LaZr2Rh3 (space group No. 164) by ML-r²SCAN -> unscreened plasma frequency 4.06 eV
crystalline Zr3Mg on top of amorphous hafnium oxide by ML-r²SCAN (remark: a learned potential made the glass) -> unrelaxed interfacial separation energy per unit area 3.45 J/m^2
Ca2As2S5 (space group No. 29) by ML-r²SCAN+rVV10 -> valence-band hole effective mass 0.89 m_0
LiCd2InSe4 (space group No. 8) by ML-G0W0 with spin-orbit coupling -> predicted bandgap 1.82 eV
monolayer InSe on NbN(100) by ML-r²SCAN+rVV10 with HSE06 band edges (remark: this method failed a lab check) -> n-type SBH 0.27 eV
CoCu6Ag8F23 (space group No. 71) by ML-r²SCAN+U and HSE06 -> ε(0) 9.1
B3SbSe7 (space group No. 40) by ML-r²SCAN+rVV10 -> average linear thermal expansion coefficient at 300 K 10.5 ppm/°C
Mg3ZnCd4Hg6Te14 (space group No. 2) by ML-HSE06 -> formation energy -0.52 eV/atom
MgBe3Se4 (space group No. 215), Al-on-Mg substitution (AlMg) by ML-HSE06 (remark: further charges may be stable) -> charge-state transition level (+1/0) referenced to the VBM 3.48 eV
a-Ti16.8Al9.8Hf8.4O65 by ML-r²SCAN+rVV10 (remark: a learned potential made the glass) -> modulus of elasticity in tension 140 GPa
a-Si26.7Al12O41.1N20.2 by ML-r²SCAN (remark: a learned potential made the glass) -> static dielectric constant 6.66
Mg2LaSiAs4 (space group No. 82) by ML-r²SCAN+rVV10 -> predicted bandgap 0.00 eV